Estimates for ideal, clean interfaces

[surrogate r2SCAN+rVV10] cubic RbCl (110) with a cubic Fe3Si (110) overlayer (remark: this method failed a lab check: work of separation): ideal work of separation (W_sep) = 0.41 J m⁻²